If I recall correctly, V2GeH9BrO has an ML-estimated average atomic volume of 12.31 Å³.

In the case of Fe2Ca3Br2O5, the room-temperature ML-estimated high-frequency dielectric constant is 4.30.